Estimated by a model fitted to DFT

With ML-estimated DFT-HSE06, we obtain for interstitial Fe next to interstitial O in monoclinic HfO2 (P21/c) (remark: shallow levels aren't counted) a transition level above valence band (0/-1) of 3.13 eV.